Surrogate-model predictions

| Formula | Space group | System | Functional | Rate-limiting migration barrier [eV] |
|---|---|---|---|---|
| ZrO2 | P21/c | interstitial Ge atom, q = +2, monoclinic | ML-estimated r2SCAN | 2.87 |